Ga₃SbAs₂ in C2 by ML-hybrid DFT (HSE06) => estimated band gap Eg 1.15 eV
Ba₂LiAs₅O₁₀ in Pbam by ML-hybrid DFT (HSE06) => estimated band gap Eg 4.22 eV
CuGd₂RbTe₄ in Cmcm by an ML model of an optimally tuned hybrid with spin-orbit coupling => estimated band gap Eg 1.35 eV
Ag2PbNb2O7 in Imm2 by ML-hybrid DFT (HSE06) => estimated band gap Eg 2.98 eV
Cu₄Ga₃Zn₉As₃S₁₁ in P222₁ by ML-hybrid DFT (HSE06) => estimated band gap Eg 1.68 eV
C₁₄H₁₂SrN₄OS₂ in C2/c by ML-hybrid DFT (HSE06) => estimated band gap Eg 3.85 eV
Ga₂SrGe₂O₈ in P2₁/c by ML-hybrid DFT (HSE06) => estimated band gap Eg 5.19 eV
InSn2Cl5 in I4/mcm by ML-HSEsol => estimated band gap Eg 3.29 eV
Ag₂NaRbPo₂ in P3̄m1 by ML-hybrid DFT (HSE06) => estimated band gap Eg 0.30 eV
K₄BN₂Cl in R32 by ML-hybrid DFT (HSE06) => estimated band gap Eg 2.42 eV
NbRuSr₂O₆ in P2₁/m by ML-hybrid DFT (HSE06) => estimated band gap Eg 1.12 eV
CdV₃Al₄La₃Ac₉S₂₈ in P1̄ by ML-hybrid DFT (HSE06) => estimated band gap Eg 2.16 eV
InMn₁₃K₂Si₄S₁₆ in C2/m by ML-hybrid DFT (HSE06) => estimated band gap Eg 1.84 eV
Sc₂PbSe₄ in Pnma by ML-hybrid DFT (HSE06) => estimated band gap Eg 2.03 eV
PbBiMgScO₆ in F4̄3m by ML-G0W0 with spin-orbit coupling => estimated band gap Eg 2.87 eV
Sr4HfSn5O16 in Cm by ML-hybrid DFT (HSE06) => estimated band gap Eg 3.94 eV
Sr3CuO5 in Cmmm by ML-hybrid DFT (HSE06) => estimated band gap Eg 0.38 eV
double perovskite NbAlCa₂O₆ by ML-G0W0 with spin-orbit coupling => estimated band gap Eg 5.74 eV
KNa7Al8Si8O32 in P1 by ML-hybrid DFT (HSE06) => estimated band gap Eg 5.93 eV
Ti₃O₈S in P1 by ML-hybrid DFT (HSE06) => estimated band gap Eg 3.53 eV
Cs₃MgSnAsAu in P2₁2₁2₁ by ML-hybrid DFT (HSE06) => estimated band gap Eg 0.96 eV
CaSbO₂F in P2₁/m by ML-hybrid DFT (HSE06) => estimated band gap Eg 3.80 eV
Ge₅C₂F₂ in P1̄ by ML-hybrid DFT (HSE06) => estimated band gap Eg 0.31 eV
CdV₃Mn₉S₁₆ in P4mm by ML-hybrid DFT (HSE06) => estimated band gap Eg 1.00 eV
Pu₃Br₇F in P3m1 by ML-hybrid DFT (HSE06) => estimated band gap Eg 0.04 eV
Ti₄MgCa₁₂C₉S₁₁ in P6₃mc by ML-hybrid DFT (HSE06) => estimated band gap Eg 0.68 eV
LiSi₆N₄ in P1 by ML-hybrid DFT (HSE06) => estimated band gap Eg 1.35 eV
AlPtNb in Amm2 by ML-hybrid DFT (HSE06) => estimated band gap Eg 0.00 eV
SnPb₂Ba₅Br₁₆ in Cm by ML-HSEsol => estimated band gap Eg 3.42 eV
Y16C7NS8 in P-1 by ML-hybrid DFT (HSE06) => estimated band gap Eg 0.00 eV
NiMgSb₂O₇ in P1̄ by ML-hybrid DFT (HSE06) => estimated band gap Eg 3.10 eV
Ga₆Te₄AsS in P1 by ML-hybrid DFT (HSE06) => estimated band gap Eg 1.31 eV